Rough figures, taken from calculations and perturbed at random

Formula & Space group & System & Theory & Remark & Result \\
\hline
ordered Hf₀.₅Zr₀.₅O₂ & Pc, No. 7 & F–Y complex (F_O–Y_Zr), an ordered alloy & approximate HSE06 & - & (−2/0) charge transition level above the VBM 5.05 eV \\
Si & - & Ga–In complex (Ga_Si–In_Si) & approximate HSE06 & - & (−2/−1) charge transition level above the VBM 1.65 eV \\
monoclinic ZrO2 & P21/c & Ge on Zr's site next to Nb on Zr's site & approximate HSE06 & - & (+1/+2) charge transition level above the VBM 0.57 eV \\
ZnO & - & Ag–F complex (Ag_Zn–F_O) & approximate HSE06 & - & (0/+1) charge transition level above the VBM 0.69 eV \\
rhombohedral perovskite LaAlO₃ & - & F–Hf complex (F_O–Hf_Al) & approximate HSE06 & - & (+1/+2) charge transition level above the VBM 4.93 eV \\
ZrSiO4 & I41/amd & N on O's site next to P on Si's site & approximate HSE06 & - & (+1/+2) charge transition level above the VBM 1.45 eV \\
ZnSe & - & Li–N complex (Li_Zn–N_Se) & approximate HSE06 & - & (−2/−1) charge transition level above the VBM 1.34 eV \\
monoclinic HfO₂ & P2₁/c, No. 14 & Sr–Y complex (Sr_Hf–Y_Hf) & approximate HSE06 & the host may rearrange around Sr_Hf–Y_Hf(0); the host may rearrange around Sr_Hf–Y_Hf(-1) & (−1/0) charge transition level above the VBM 0.4 eV \\
zinc-blende GaAs & F-43m & In on Ga's site next to O on As's site & approximate HSE06 & - & (−1/+1) charge transition level above the VBM 0.88 eV \\
4H-SiC & P6₃mc, No. 186 & Be replacing Si next to vanadium replacing Si & approximate HSE06 & - & (−2/−1) charge transition level above the VBM 1.8 eV \\
InP & - & P–Si complex (P_In–Si_In) & approximate HSE06 & - & (+1/+2) charge transition level above the VBM 1.47 eV \\
β-Ga2O3 & C2/m & Ge on Ga's site next to interstitial H & approximate HSE06 & - & (0/+2) charge transition level above the VBM 3.61 eV \\
α-quartz GeO2 & P3121 & vacancy of Ge next to a vacancy of O & approximate HSE06 & the host may rearrange around v_Ge–v_O(-4); v_Ge–v_O(-4) may not be converged; v_Ge–v_O can rearrange into a lower defect & (−4/−2) charge transition level above the VBM 5.37 eV \\
rutile SnO2 & P42/mnm & O vacancy & approximate HSE06 & - & (+1/+2) charge transition level above the VBM 2.34 eV \\
wurtzite AlN & P63mc & Hf on Al's site next to Mg on Al's site & approximate HSE06 & - & (0/+1) charge transition level above the VBM 0.41 eV \\
fluorite CaF₂ & - & vacancy–F complex (V_Ca–Fᵢ) & approximate HSE06 & - & (−1/0) charge transition level above the VBM 1.26 eV \\